Formula, Space group, Functional, Remark, top zone-centre optical mode [cm^-1]
S5Sc13Se3Te10, "Pmn21, No. 31", ML-r2SCAN meta-GGA, without LO-TO splitting, 324
CdO10Ra3W2, "C2/m, No. 12", ML-r2SCAN meta-GGA, without LO-TO splitting, 854
F6GeK2Mn, "R-3, No. 148", ML-r2SCAN+U, without LO-TO splitting, 469
LaNiO6SrTa, "Cm, No. 8", ML-r2SCAN+U, without LO-TO splitting, 809